Surrogate-model predictions

Compound & Method & Remark & Separation work [J m-2] \\
\hline
Co2Si(100)/Cu(110) interface & ML-predicted r²SCAN+rVV10 & - & 4.2 \\
TiN(100)/Ir3Ge7(100) interface & ML-predicted r²SCAN+rVV10 & - & 1.4 \\
Cmmm BiTi8O7(010) on P-3m1 AgScSe2(10-12) & ML-predicted r²SCAN+rVV10 & this method failed a lab check: work of separation & 1.1 \\
CuS(0001)/HfSiO4(101) interface & ML-predicted r²SCAN+rVV10 & this method failed a lab check: work of separation & 0.9 \\
RuAl(100)/ZrN(100) interface & ML-predicted r²SCAN+rVV10 & - & 3.9 \\
Sc2Si2O7(110)/AgInS2(101) interface & ML-predicted r²SCAN+rVV10 & - & 0.4 \\
Co2FeGa(100)/Ga2AsP(100) [zincblende (110)] interface & ML-predicted r²SCAN+rVV10 & this method failed a lab check: work of separation & 2.6 \\
ZrW2(100)/Mg3NF3(100) interface & ML-predicted r²SCAN+rVV10 & this method failed a lab check: work of separation & 1.7 \\
Ti3AlC2(0001)/Zr5Ge3(0001) interface & ML-predicted r²SCAN+rVV10 & - & 3.7 \\
Ibam Ti6Ge5(110) on P-31c Ti6O(10-10) & ML-predicted r²SCAN+rVV10 & - & 3.9 \\
bcc W(110)/BiPO4(10-10) interface & ML-predicted r²SCAN+rVV10 & this method failed a lab check: work of separation & 1.7 \\
P63/mmc Cr2AlC(0001) on F-43m AlP(100) & ML-predicted r²SCAN+rVV10 & this method failed a lab check: work of separation & 3.3 \\